About these data: all values are estimated by a machine-learned model of the named method and are neither calculated nor measured. Some random noise has been added.

Question: For the C-on-O substitution directly beside the H-on-O substitution in β-Ga2O3, what is the binding energy (neutral pair relative to its separate neutral parts, positive if bound) in ML-predicted HSE06? Answer: about -0.2 eV.
If ML-predicted HSE06 is used for substitutional Ru on the Al site and the Cl-on-N substitution on neighbouring sites in wurtzite AlN, the resulting association energy (energy released on pairing, with all species neutral) is about 1.1 eV.
In this work, the defect binding energy (pair and separate parts all uncharged, positive means bound) for Li occupying one Mg site and the Bi_O substitutional defect side by side in MgO (Fm-3m) at the ML-predicted HSE06 level is about 1.5 eV.
System: Se substituting for O as a nearest neighbour of one Nb atom in place of a host Mg atom in rock-salt MgO; functional: ML-predicted HSE06; pairing energy (isolated neutral defects minus neutral pair, positive if bound): about 0.1 eV.
In the ML-predicted HSE06 description of a single Sc interstitial as a nearest neighbour of interstitial Cu in zinc-blende BAs, the pair binding strength (energy by which the neutral pair lies below its separate neutral constituents) is 0.6 eV.
At the ML-predicted HSE06 level, the neutral-pair binding energy (positive when the pair is more stable than its separate neutral parts) for Ru at an interstitial site and the Nb interstitial in adjacent positions in the Si2N2O (Cmc21) lattice is about 2.5 eV.
For rutile GeO2 containing a vacancy on the Ge sublattice and Ba occupying one Ge site as nearest neighbours, ML-predicted HSE06 gives the neutral complex binding energy as 3.5 eV.
Property: pair stabilization energy (energy saved by combining two neutral defects into a neutral complex); system: the Ru_Ga substitutional defect and Te on the N sublattice in adjacent positions in the GaN lattice; ML-predicted HSE06 value: 2.2 eV.
Here the pair binding energy (energy of the isolated neutral defects minus that of the neutral pair) for the nearest-neighbour configuration of Ba on the Mo sublattice and an extra Ru atom on the monolayer in monolayer MoS2 is given by ML-predicted HSE06 as about 2.7 eV.
Applied to the nearest-neighbour configuration of one Zn atom in place of a host B atom and an extra Ti atom between lattice sites in BAs (F-43m) (remark: all defects neutral), ML-predicted HSE06 gives the defect-pair binding energy as about 2.17 eV.
According to ML-predicted HSE06, the neutral binding energy (referenced to the two isolated neutral defects, positive if pairing is favoured) for H at an interstitial site as a nearest neighbour of Cl at a site normally held by O in Cu2O (Pn-3m) equals 1.3 eV.
